Within ML-r2SCAN+U, V4Ti2UCl8O7 (P-1) is found to have a conduction-band effective mass of 17.6 m_e.
Within ML-r2SCAN meta-GGA, Gd2GeB2O8 (P21/c) is found to have a conduction-band effective mass of 12.4 m_e.
Within ML-r2SCAN meta-GGA, RbSO3F (Pnma) is found to have a conduction-band effective mass of 0.57 m_e.
Within ML-r2SCAN meta-GGA, OsFrO3N (Pnma) is found to have a conduction-band effective mass of 3.3 m_e.